crystal  space group  method  result
ScNi₂  P6₃/mmc  ML-r²SCAN  interband contribution to ε2 at 5 eV 7.1
Ca₂MnFe₃CSe₅  P4/mmm  ML-r²SCAN  cohesive energy per atom 4.3 eV/atom
Pb₂Pa₂O₇  P1  ML-r²SCAN  density of states effective mass for electrons 10 m_e
Sc₂TaIr₉  P4/mmm  ML-r²SCAN  real part ε1 of the complex permittivity for 633 nm light 2
CaLaCuS3  Pnma  ML-r²SCAN  linear pressure coefficient of Eg -10 meV/GPa
La₂Pd₈Sn  Cm  ML-r²SCAN  interband contribution to ε2 at 3 eV 13
Ta₂Cu₅Pd₃Au₆  P6₃mc  ML-r²SCAN  vibrational Helmholtz free energy at 298 K -45 meV per atom
BaPdAs  P213  ML-r²SCAN  abs. cross section per particle volume (small sphere in water, 400–700 nm) 17 μm²/μm³